# Machine-learning estimates for real and hypothetical materials

[ML-DFT-r2SCAN] Rh7Ni5Zn3Sc15 [#42]: plasma frequency = 3.04 eV